ML-r²SCAN with HSE06's shift gives melt-quenched amorphous Ba-La-Al-O-N (cation ratio Ba:La:Al = 53:35:12, N/(N+O) = 0.37) (remark: a learned potential made the glass; this method failed a lab check) an estimated Eg (Tauc) of 2.61 eV.
ML-r²SCAN+rVV10 gives R-3 CaSnO3(0001) on Fm-3m PrH2(111), fit 3 (remark: this method failed a lab check) a work of separation W_sep of 0.92 J/m2.
ML-r²SCAN+rVV10 gives C13H18BrClO3 (P21) an estimated bandgap of 4.15 eV.
ML-r²SCAN+rVV10 gives Pb2SF2 (I4/mmm, no. 139) a compression modulus of 68 GPa.